formula & symmetry & system & functional & remark & transition level above valence band (+1/0) [eV] \\
\hline
SiO$_{2}$ & P2$_{1}$/c & Nb-on-Si substitution & ML-PBE0 & further charges may be stable & 4.81 \\
Sr$_{3}$Sc$_{2}$O$_{6}$ & I4/mmm & Tm-on-Sr substitution & ML-r²SCAN with HSE06 band edges & further charges may be stable; 4f levels left out & 3.81 \\
Hf7ZrO16 & P-1 & Nb on Hf's site & ML-HSE06 & further charges may be stable & 3.58 \\
As$_{2}$S$_{3}$ & P2$_{1}$/c & As-on-S antisite defect & ML-r²SCAN with HSE06 band edges & further charges may be stable & 0.69 \\
Ca3Sb2C4N4O8 & Fmm2 & N on O's site & ML-HSE06 & further charges may be stable & 0.72 \\
Sn$_{5}$(PO$_{4}$)$_{6}$ & R3 & Al-on-P substitution & ML-r²SCAN with HSE06 band edges & further charges may be stable & 0.74 \\
SrSiO2(OH)2 & Fdd2 & O vacancy & ML-r²SCAN with HSE06 band edges & further charges may be stable & 3.03 \\
PdZnSnS4 & Fdd2 & Sn on Zn's site & ML-r²SCAN+rVV10 with HSE06 band edges & further charges may be stable & 1.15 \\